Neural-network predictions for possibly hypothetical materials (not calculations):

Calculations on a single Be ↔ Ti site swap in BeTi$_{5}$O$_{11}$ [Pnma, No. 62] (charge: 0) with ML-DFT (r2SCAN) yield an energy to exchange two nearby atoms of 1.0 eV. With ML-DFT (r2SCAN), we obtain for a single Ce ↔ N site swap in Ce$_{3}$GaN [Pm$\bar{3}$m, No. 221] (charge: 0) an energy to exchange two nearby atoms of 6.4 eV. With ML-DFT (r2SCAN), we obtain for the copper–lutetium anti-site defect pair in monoclinic Lu2CuB8O16 [P21/c, monoclinic] (charge: 0) an energy to exchange two nearby atoms of 2.5 eV. With ML-DFT (r2SCAN), we obtain for a single Yb ↔ Cs site swap in Cs$_{2}$SrYbAs$_{2}$ [R$\bar{3}$m, No. 166] (charge: 0) an energy to exchange two nearby atoms of 1.2 eV.